Estimates, from a fitted model

Each compound, then its ML-estimated band-gap energy [eV]
Zn₀.₉Cd₀.₁Se = 2.52
TiTaLiO₅ = 3.54
TlInSb6Se3S8 = 1.47
InAgSiS₄ = 2.89
Nb₃TiNa₂Se₁₂ (C2/c, #15) = 0.90
Cs₁.₉K₀.₁NaVCl₆ = 2.62
IPtClF₃ = 1.70
AgGd₀.₂Bi₀.₈O₃ = 1.06
Te₀.₉₉PbS₀.₀₁ = 0.30
RbZn₂BCl₀.₅Br₁.₅O₃ (R32, #155) = 5.96
Ag₃As₀.₉Cl₀.₁S₃ = 2.10
CoBiSCl2 = 1.39
Cu₄ZnCdSn₂S₇.₉₄O₀.₀₆ = 1.39
AsAgI₂O₈ = 3.16
Ba2In0.68Sb1.32S5 = 2.15
Hg₂SiSe₄ = 1.61
KLuO2 = 5.97
GaZn₂NbN₄ = 2.90
NiSrTe₂O₆ = 3.17
Bi₀.₁Sb₁.₉S₃ = 1.58
Sn₂Ga₃TaSr₃O₁₄ = 4.32
Y4Ti(SO)4 = 0.98
As₀.₀₄P₀.₉₆O₂ (Pnma, #62) = 6.21
CaBa₂O₃ = 4.69